Estimated by a model fitted to DFT

| compound | space group | system | theory | binding energy Eb (isolated defects minus complex) for (F_{Si}-O_{C})⁺¹ formed from F_{Si}⁰ + O_{C}⁺¹ [eV] |
|---|---|---|---|---|
| 4H-SiC | P6₃mc | O_{C}–F_{Si} center | estimated HSE | 4 |